Rough figures, taken from calculations and perturbed at random

baddeleyite-type HfO2, complex of a Sc atom occupying a Hf site and Zr at a Hf site by approximate HSE06 -> energy of the 0/-1 transition below the conduction band bottom 4.77 eV